Machine-learning estimates, not calculations

Task: estimate the ML-r2SCAN+rVV10 result for a film of tetragonal Ca$_4$As$_2$O(101) on tetragonal K$_2$PdCl$_4$(100).
Answer: work of separation 0.72 J/m2

Task: estimate the ML-r2SCAN+rVV10 result for Fm-3m NaCl(110) on F-43m AlAs(100).
Answer: work of separation 0.67 J/m2

Q: What does ML-r2SCAN+rVV10 give for a film of bcc Na(110) on cubic CoSi(100)?
A: The work of separation is 1.43 J/m2.

Task: estimate the ML-r2SCAN+rVV10 result for a film of α-Pt$_2$Si(100) on rhombohedral BaTiO$_3$(11-20) (remark: this method failed a lab check: work of separation).
Answer: work of separation 1.35 J/m2

Q: What does ML-r2SCAN+rVV10 give for a film of monoclinic Nb$_2$Se(001) on cubic BaTe(100) (remark: this method failed a lab check: work of separation)?
A: The work of separation is 0.58 J/m2.

Task: estimate the ML-r2SCAN+rVV10 result for a film of hexagonal WS$_2$(0001) on orthorhombic perovskite NaMgF$_3$(001).
Answer: work of separation 0.22 J/m2

Task: estimate the ML-r2SCAN+rVV10 result for a film of tetragonal NbAs(101) on cubic C(110) (remark: this method failed a lab check: work of separation).
Answer: work of separation 4.1 J/m2

Q: What does ML-r2SCAN+rVV10 give for a Cu(001) coating on Y-terminated YB$_2$(0001) (remark: this method has passed no lab check, and failed one on pairs that react)?
A: The work of separation is 2.81 J/m2.

Q: What does ML-r2SCAN+rVV10 give for C2/m NbTe2(20-1) on P63/mmc Ti3Al(0001)?
A: The work of separation is 1.79 J/m2.

Q: What does ML-r2SCAN+rVV10 give for P63/mmc Ru(0001) on R-3m TlErS2(0001) (remark: this method failed a lab check: work of separation)?
A: The work of separation is 0.95 J/m2.

Task: estimate the ML-r2SCAN+rVV10 result for a Pt(001) coating on KBr(001) (remark: this method failed a lab check: a work of adhesion's change between two substrates).
Answer: work of separation 0.67 J/m2

Q: What does ML-r2SCAN+rVV10 give for Pm-3m Ni3Si(100) on Pm-3m KMgF3(100) (remark: this method failed a lab check: work of separation)?
A: The work of separation is 0.78 J/m2.

Task: estimate the ML-r2SCAN+rVV10 result for Sr(111) on Ta2B(101) (CuAl2 structure) (remark: this method has passed no lab check, and failed one on pairs that react).
Answer: work of separation 2.11 J/m2

Q: What does ML-r2SCAN+rVV10 give for I4/mmm SrGa4(112) on P63/mmc Ti(0001)?
A: The work of separation is 2.78 J/m2.

Task: estimate the ML-r2SCAN+rVV10 result for TiAl(101) on O-ended PdCoO2(0001) (delafossite structure) (remark: this method has passed no lab check, and failed one on pairs that react).
Answer: work of separation 4.96 J/m2

Q: What does ML-r2SCAN+rVV10 give for Immm RbO(011) on P63mc GaN(11-20)?
A: The work of separation is 0.5 J/m2.